README: all listed values are machine-learned estimates of what the stated method would give and should not be cited as calculations or measurements. Some random noise has been added.

According to ML-predicted HSE06, the pair stabilization energy (energy saved by combining two neutral defects into a neutral complex) for Se substituting for As and a vacant As site side by side in In0.5Ga0.5As, with In and Ga in alternate (001) planes (the real alloy is mostly random) equals 0.4 eV.
The binding energy (neutral pair relative to its separate neutral parts, positive if bound) that ML-predicted HSE06 assigns to the nearest-neighbour pair of substitutional Ta on the Si site and an interstitial F atom in 4H-SiC is 3.39 eV.
ML-predicted HSE06 pair stabilization energy (energy saved by combining two neutral defects into a neutral complex) for interstitial Pt and a single Cl interstitial side by side in wurtzite AlN: 4.7 eV.
For an extra S atom on the monolayer and a vacancy left by a missing S atom in adjacent positions in the monolayer MoS2 lattice, the ML-predicted HSE06 neutral binding energy (referenced to the two isolated neutral defects, positive if pairing is favoured) is about 4.4 eV.
Going by ML-predicted HSE06, the neutral-pair binding energy for HfSiO4 (I41/amd) containing Au at a site normally held by Hf and one La atom in place of a host Hf atom as nearest neighbours should be about 0.5 eV.
For a pair of adjacent defects in litharge-type SnO comprising an interstitial Cr atom and a single N interstitial (remark: all defects neutral), we find the ML-predicted HSE06 defect-defect binding energy to be 1.6 eV.
[ML-predicted HSE06] The binding energy (drop in energy from two distant neutral defects to one neutral pair) for C at an interstitial site paired with an interstitial Ag atom at nearest-neighbour distance in β-Si3N4 is 3.11 eV.
The value we adopt for the ML-predicted HSE06 defect-pair binding energy (all species neutral, positive for attraction) of a vacancy on the O sublattice as a nearest neighbour of Zn at a site normally held by Mg in rock-salt MgO is about 1.1 eV.
For a vacancy left by a missing As atom adjacent to a single Co atom replacing Ga in zinc-blende GaAs, the neutral complex binding energy expected from ML-predicted HSE06 is 1.1 eV.
According to ML-predicted HSE06, the pair dissociation energy (energy needed to split the neutral pair into isolated neutral defects) for the 1NN complex of the Hf_Cd substitutional defect with a single Cd vacancy in CdTe equals 1.74 eV.
With the ML-predicted HSE06 functional, the pair dissociation energy (energy needed to split the neutral pair into isolated neutral defects) for BAs in which a vacancy left by a missing B atom has captured an interstitial vanadium atom works out to 3.41 eV.
